# Machine-learning estimates for known or invented materials (not simulated directly)

With ML-r²SCAN, we obtain for CuCo (R-3m) a bulk modulus B_0 of 184 GPa. Calculations on TaVO3Br4 (Cc) with ML-r²SCAN yield a bulk modulus B_0 of 16.6 GPa. With ML-r²SCAN, we obtain for LaScTeO₆ (P3̄1c) a bulk modulus B_0 of 134 GPa. With ML-r²SCAN, we obtain for copper cobalt sulfide (CuCo₂S₄) (Fd3̄m) a bulk modulus B_0 of 124 GPa. Calculations on Sr4In6Ag2Sn (P63/mmc) with ML-r²SCAN yield a bulk modulus B_0 of 43.3 GPa. Calculations on Al₅ZnIn₈Ag₇ (Pm) with ML-r²SCAN+rVV10 yield a bulk modulus B_0 of 75 GPa. With ML-r²SCAN, we obtain for Na6MgCd3Sb2O12 (P2) a bulk modulus B_0 of 101 GPa. Calculations on YThPo2PtAu (P4/nmm) with ML-r²SCAN yield a bulk modulus B_0 of 59 GPa. Calculations on RaBiO₂Br (P1̄) with ML-r²SCAN+rVV10 yield a bulk modulus B_0 of 31.6 GPa. With ML-r²SCAN, we obtain for Al₂CS (Pna2₁) a bulk modulus B_0 of 121 GPa. With ML-r²SCAN, we obtain for Cs₂LiMgInSn₃ (C2/m) a bulk modulus B_0 of 16.6 GPa. With ML-r²SCAN, we obtain for HoMn₈Si₃Rh₂C (Cm) a bulk modulus B_0 of 117 GPa. Calculations on Nb₈AlGa₁₄B₆C₄ (C2/m) with ML-r²SCAN yield a bulk modulus B_0 of 156 GPa. With ML-r²SCAN, we obtain for HfTi₂Si₃Ni (Pm) a bulk modulus B_0 of 160 GPa. With ML-r²SCAN, we obtain for Ga21Fe5Pd4Au7 (Pm) a bulk modulus B_0 of 106 GPa. Calculations on TbFeSn₃Ir₃W (I4mm) with ML-r²SCAN yield a bulk modulus B_0 of 156 GPa. With ML-r²SCAN+rVV10, we obtain for lithium octasulfide (LiS₄) (C2/m) a bulk modulus B_0 of 19.2 GPa. Calculations on TaVSe₄ (P2/m) with ML-r²SCAN+rVV10 yield a bulk modulus B_0 of 36.9 GPa. Calculations on Er₄YAl₁₅ (R3̄m) with ML-r²SCAN yield a bulk modulus B_0 of 85 GPa. Calculations on K₂BaCu₂O₃ (Amm2) with ML-r²SCAN+U yield a bulk modulus B_0 of 43.5 GPa. Calculations on PrCo(AsO₄)(OH) (P2₁2₁2₁) with ML-r²SCAN+U yield a bulk modulus B_0 of 106 GPa. With ML-r²SCAN, we obtain for TiCCo (P4/nmm) a bulk modulus B_0 of 228 GPa. With ML-r²SCAN, we obtain for BaSrGe (P4/nmm) a bulk modulus B_0 of 26.6 GPa. With ML-r²SCAN, we obtain for Bi₃SbV₂O₁₂ (C2) a bulk modulus B_0 of 65 GPa. Calculations on Yb₂AuMg (Amm2) with ML-r²SCAN yield a bulk modulus B_0 of 44.2 GPa. Calculations on Ba₃NaSiSbO₈ (P1) with ML-GGA-PBEsol yield a bulk modulus B_0 of 71 GPa. With ML-r²SCAN+rVV10, we obtain for Sr₆Ca₆MgCu₄Ag (Immm) a bulk modulus B_0 of 23.1 GPa. Calculations on BaAsO₃ (P3̄1m) with ML-r²SCAN yield a bulk modulus B_0 of 60 GPa. Calculations on PdHf₈Sb₄Te₈ (R3̄m) with ML-r²SCAN yield a bulk modulus B_0 of 50.8 GPa. With ML-r²SCAN+rVV10, we obtain for HeAs₂O₃ (C2) a bulk modulus B_0 of 21.1 GPa. Calculations on MgAg₂Zn (Fm3̄m) with ML-r²SCAN+rVV10 yield a bulk modulus B_0 of 93 GPa. With ML-r²SCAN, we obtain for BaSrCaAl₂Ge₂ (Immm) a bulk modulus B_0 of 42.9 GPa.